Machine-learning estimates for real and hypothetical materials:

[ML-r2SCAN] ZnPdIrZr in I4̄m2, #119: elastic constant (C13) = 165 GPa
[ML-r2SCAN] Ir₂Al₂YGdO₁₂ in P3̄1c, #163: elastic constant (C13) = 113 GPa
[ML-r2SCAN] MnScP in Pnma, #62: elastic constant (C13) = 45 GPa
[ML-r²SCAN+rVV10] CaIn5Bi2HSe4 in P21/m: elastic constant (C13) = 19 GPa
[ML-r2SCAN] Ti₃Mg₆O₅N₄ in P3̄m1, #164: elastic constant (C13) = 88 GPa
[ML-r2SCAN] ZnCu₂AsTe₃Se in R3̄, #148: elastic constant (C13) = 37 GPa
[ML-r2SCAN] BaLa5Zn6 in Cmmm: elastic constant (C13) = 33 GPa
[ML-r2SCAN] TiAu3 in I4/mmm: elastic constant (C13) = 129 GPa
[ML-r²SCAN+rVV10] Ba3Sr28Te7As8N8 in Cmcm: elastic constant (C13) = 26 GPa
[ML-r²SCAN+rVV10] Ge₁₈H₂₂Br₄Hg₂O₂ in P1̄, #2: elastic constant (C13) = 8 GPa
[ML-r2SCAN] ScMoB in Cmcm: elastic constant (C13) = 97 GPa
[ML-r²SCAN+U+rVV10] calcium peroxide in P3̄m1, #164: elastic constant (C13) = 49 GPa